{"compound": "VCu2Ag2", "space_group": "No. 11", "method": "ML-DFT-r2SCAN", "interband imaginary permittivity ε″ at 0.75 eV": 50.7}
{"compound": "Ga7Sb3", "space_group": "No. 160", "method": "ML-r2SCAN+rVV10", "interband imaginary permittivity ε″ at 0.75 eV": 101}
{"compound": "In4Rh5Ni2", "space_group": "P2/m", "method": "ML-DFT-r2SCAN", "interband imaginary permittivity ε″ at 0.75 eV": 49.8}
{"compound": "SrYAg2Ge2Ru2", "space_group": "No. 129", "method": "ML-DFT-r2SCAN", "interband imaginary permittivity ε″ at 0.75 eV": 26.6}
{"compound": "GdIrMg", "space_group": "P-62m", "method": "ML-DFT-r2SCAN", "interband imaginary permittivity ε″ at 0.75 eV": 47.4}
{"compound": "Sc2Cu2Sn", "space_group": "No. 71", "method": "ML-DFT-r2SCAN", "interband imaginary permittivity ε″ at 0.75 eV": 33.2}
{"compound": "HfAuIn", "space_group": "No. 139", "method": "ML-DFT-r2SCAN", "interband imaginary permittivity ε″ at 0.75 eV": 25.1}
{"compound": "Li8Hf3Zn16Hg6", "space_group": "No. 123", "method": "ML-DFT-r2SCAN", "interband imaginary permittivity ε″ at 0.75 eV": 63}
{"compound": "Ca2La3Zn3InCu13", "space_group": "R32", "method": "ML-DFT-r2SCAN", "interband imaginary permittivity ε″ at 0.75 eV": 70}
{"compound": "Sr2Pd5P2", "space_group": "No. 123", "method": "ML-DFT-r2SCAN", "interband imaginary permittivity ε″ at 0.75 eV": 30.1}
{"compound": "BaSc2As2O", "space_group": "No. 123", "method": "ML-DFT-r2SCAN", "interband imaginary permittivity ε″ at 0.75 eV": 4.16}
{"compound": "Ti3ZnIn9Pd3", "space_group": "No. 51", "method": "ML-DFT-r2SCAN", "interband imaginary permittivity ε″ at 0.75 eV": 43.0}
{"compound": "YZn2As2", "space_group": "No. 12", "method": "ML-DFT-r2SCAN", "interband imaginary permittivity ε″ at 0.75 eV": 7.8}
{"compound": "CaRhIr2Zn4", "space_group": "No. 166", "method": "ML-DFT-r2SCAN", "interband imaginary permittivity ε″ at 0.75 eV": 33.5}
{"compound": "Na2PdAu4Ge3", "space_group": "No. 115", "method": "ML-DFT-r2SCAN", "interband imaginary permittivity ε″ at 0.75 eV": 40.9}
{"compound": "LaTi2SnN", "space_group": "No. 123", "method": "ML-DFT-r2SCAN", "interband imaginary permittivity ε″ at 0.75 eV": 37.8}